## AgCuS in No. 62, Ag hopping between interstitial positions, ion charge: 1, path: the easiest
ML-r2SCAN on a learned potential's paths results
migration energy barrier: 0.0 eV

## TiMn$_{7}$Ni$_{8}$As$_{8}$ in No. 216, Mn hopping between interstitial positions, path: the easiest
ML-r2SCAN+rVV10 on a learned potential's paths results
migration energy barrier: 1.0 eV

## RbBiO$_{3}$ in No. 148, Rb vacancy migration, ion charge: 3, path: the easiest
ML-r2SCAN on a learned potential's paths results
migration energy barrier: 0.8 eV

## LaYSiS5 in C2/c, Y migration by the vacancy mechanism, charge: 2, path: the easiest
ML-r2SCAN+rVV10 on a learned potential's paths results
migration energy barrier: 1.4 eV

## Zr$_{8}$C$_{7}$Sb$_{2}$ in No. 164, C hopping between interstitial positions, path: the easiest
ML-r2SCAN on a learned potential's paths results
migration energy barrier: 1.3 eV

## Mn3V2O8 in I-4, V migration by the vacancy mechanism, charge: 2, path: the easiest
ML-r2SCAN on a learned potential's paths results
migration energy barrier: 1.7 eV

## ZnGa$_{2}$Te$_{4}$ in No. 82, Zn vacancy migration, ion charge: 2, path: the easiest
ML-HSE06 on a learned potential's paths results
migration energy barrier: 1.3 eV

## NiIrS$_{4}$ in No. 14, Ni hopping between interstitial positions, path: the easiest
ML-r2SCAN on a learned potential's paths results
migration energy barrier: 0.9 eV

## RbFeO$_{2}$ in No. 136, Fe vacancy migration, ion charge: 2, path: the easiest
ML-HSE06 on a learned potential's paths results
migration energy barrier: 1.5 eV

## Sr$_{2}$Ni$_{3}$O$_{5}$ in No. 65, O vacancy migration, ion charge: -2, path: the easiest
ML-HSE06 on a learned potential's paths results
migration energy barrier: 1.0 eV

## Al3Te5 in Pmma, Al migration by the interstitial mechanism, charge: 2, path: the easiest
ML-r2SCAN+rVV10 on a learned potential's paths results
migration energy barrier: 0.6 eV

## Sc$_{3}$MoC$_{4}$ in No. 71, Sc hopping between interstitial positions, path: the easiest
ML-r2SCAN on a learned potential's paths results
migration energy barrier: 0.7 eV

## Cr3Te2SeCl3 in P3m1, Cl migration by the vacancy mechanism, charge: -1, path: the easiest
ML-r2SCAN+rVV10 on a learned potential's paths results
migration energy barrier: 1.2 eV

## NiFeCrS$_{4}$ in No. 74, Fe hopping between interstitial positions, ion charge: 2, path: the easiest
ML-HSE06 on a learned potential's paths results
migration energy barrier: 0.6 eV

## La$_{3}$AsSe$_{3}$ in No. 161, As vacancy migration, ion charge: 1, path: the easiest
ML-r2SCAN on a learned potential's paths results
migration energy barrier: 1.7 eV

## AlO2 in Pa-3, Al migration by the vacancy mechanism, charge: 2, path: the easiest
ML-r2SCAN on a learned potential's paths results
migration energy barrier: 2.6 eV

## RbVO(PO$_{4}$) in No. 19, P vacancy migration, ion charge: 2, path: the easiest
ML-HSE06 on a learned potential's paths results
migration energy barrier: 2.1 eV

## Cr$_{3}$GaO$_{6}$ in No. 36, Cr vacancy migration, ion charge: 3, path: the easiest
ML-HSE06 on a learned potential's paths results
migration energy barrier: 2.2 eV

## BaTiO$_{3}$ in No. 11, O vacancy migration, ion charge: -2, path: the easiest
ML-r2SCAN on a learned potential's paths results
migration energy barrier: 0.4 eV

## Mn3PtN in P-4m2, N migration by the vacancy mechanism, path: the easiest
ML-r2SCAN on a learned potential's paths results
migration energy barrier: 2.0 eV

## SrScAlTiO6 in Pc, O migration by the vacancy mechanism, charge: -2, path: the easiest
ML-r2SCAN on a learned potential's paths results
migration energy barrier: 0.6 eV

## ordered Hf$_{2.625}$Zr$_{0.375}$ThN$_{4}$ in No. 221, N vacancy migration, path: the easiest
ML-r2SCAN on a learned potential's paths results
migration energy barrier: 2.4 eV

## YTaO$_{4}$ in No. 13, Y vacancy migration, ion charge: 3, path: the easiest
ML-r2SCAN on a learned potential's paths results
migration energy barrier: 2.6 eV

## Ca$_{3}$NiTiO$_{6}$ in No. 167, Ti vacancy migration, ion charge: 3, path: the easiest
ML-HSE06 on a learned potential's paths results
migration energy barrier: 2.3 eV